Machine-learning estimates, not calculations

Calculations on I on O's site next to interstitial N in HfO2 (Pca21) with ML-estimated DFT-HSE06 (remark: shallow levels aren't counted) yield a (3+/2+) defect level above the top of the valence band of 1.58 eV.